Surrogate-model predictions

NdPO4(001)/cubic ZrO2(111) was studied in ML-r2SCAN+rVV10, where its work per unit area to separate the interface into two free surfaces equals 1.2 J/m².
Fe3Al(100)/YSb(100) was studied in ML-r2SCAN+rVV10, where its work per unit area to separate the interface into two free surfaces equals 2 J/m².
YPt3(111)/AlAs(110) was studied in ML-r2SCAN+rVV10 (remark: this method failed a lab check: work of separation), where its work per unit area to separate the interface into two free surfaces equals 2 J/m².
Within ML-r2SCAN+rVV10, α-W(100)/CoSi2(111) is found to have a work per unit area to separate the interface into two free surfaces of 4.9 J/m².
Ti5Se4(100)/tetragonal MoO2(100) was studied in ML-r2SCAN+rVV10, where its work per unit area to separate the interface into two free surfaces equals 1.8 J/m².
Within ML-r2SCAN+rVV10, P6422 TaSi2(10-10) on Fm-3m NbC(100) is found to have a work per unit area to separate the interface into two free surfaces of 2.6 J/m².
CuAl(10-1)/K2MgH4(001) was studied in ML-r2SCAN+rVV10 (remark: this method failed a lab check: work of separation), where its work per unit area to separate the interface into two free surfaces equals 0.9 J/m².
Within ML-r2SCAN+rVV10, Pb(111) on C-ended Ti3AlC(001) (antiperovskite structure) (remark: this method has passed no lab check, and failed one on pairs that react) is found to have a reversible work per unit area to separate the interface into two free surfaces of 1.7 J/m².
LaMg(110)/Ni2In3(10-10) was studied in ML-r2SCAN+rVV10, where its work per unit area to separate the interface into two free surfaces equals 2.4 J/m².
CsF(100)/Rb2PtCl6(100) was studied in ML-r2SCAN+rVV10, where its work per unit area to separate the interface into two free surfaces equals 0.2 J/m².
Ta5B6(010)/Nb2C(100) was studied in ML-r2SCAN+rVV10, where its work per unit area to separate the interface into two free surfaces equals 4.4 J/m².
Within ML-r2SCAN+rVV10, Pm-3m HoHg(100) on Fm-3m Cs2ZrCl6(100) (remark: this method failed a lab check: work of separation) is found to have a work per unit area to separate the interface into two free surfaces of 0.4 J/m².
Within ML-r2SCAN+rVV10, P63/mmc Mg(0001) on Pm-3m SrHg(100) is found to have a work per unit area to separate the interface into two free surfaces of 1.5 J/m².
Within ML-r2SCAN+rVV10, TmAu(110)/PbI2(0001) [4H polytype] (remark: this method failed a lab check: work of separation) is found to have a work per unit area to separate the interface into two free surfaces of 0.8 J/m².
I41/amd Sn(100) on P63/mmc TaS2(0001) was studied in ML-r2SCAN+rVV10, where its work per unit area to separate the interface into two free surfaces equals 1 J/m².
Within ML-r2SCAN+rVV10, SrZnF4(001)/SrTiO3(100) is found to have a work per unit area to separate the interface into two free surfaces of 1.3 J/m².
P63/mmc Ho(10-10) on Pm-3m Cu3Au(100) was studied in ML-r2SCAN+rVV10, where its work per unit area to separate the interface into two free surfaces equals 3.2 J/m².
P63/mmc Er(0001) on P63/mmc Mo2GaC(10-12) was studied in ML-r2SCAN+rVV10, where its work per unit area to separate the interface into two free surfaces equals 3.7 J/m².
ZrB12(100)/TaON(100) was studied in ML-r2SCAN+rVV10 (remark: this method failed a lab check: work of separation), where its work per unit area to separate the interface into two free surfaces equals 2.3 J/m².
Within ML-r2SCAN+rVV10, Os(0001)/NdS(100) is found to have a work per unit area to separate the interface into two free surfaces of 2.4 J/m².
P42/nmc ZrO2(001) on Pnma LaAsTe(001) was studied in ML-r2SCAN+rVV10, where its work per unit area to separate the interface into two free surfaces equals 0.9 J/m².
Within ML-r2SCAN+rVV10, C2/m Ni3Sn4(001) on Pm-3m NbRh3(100) is found to have a work per unit area to separate the interface into two free surfaces of 3.7 J/m².
Pb(001) on a Ti-terminated Ti2SC(0001) substrate was studied in ML-r2SCAN+rVV10 (remark: this method has passed no lab check, and failed one on pairs that react), where its reversible work per unit area to separate the interface into two free surfaces equals 2.5 J/m².
Within ML-r2SCAN+rVV10, Nb5Te4(110)/Li(100) is found to have a work per unit area to separate the interface into two free surfaces of 1.1 J/m².